Surrogate-model predictions

crystal & method & interfacial work of separation [J m-2] \\
\hline
hexagonal Cr$_{2}$AlC (0001) with a NaCl-type ThP (100) overlayer & surrogate r2SCAN+rVV10 & 3.1 \\